Surrogate-model predictions for known or invented materials.

[ML-DFT-r2SCAN] a-Al2O3 with a crystalline W3ZrN4 overlayer, with 2 interfacial O atoms per nm² (remark: a learned potential made the glass): unrelaxed interfacial separation energy per unit area = 1.91 J/m^2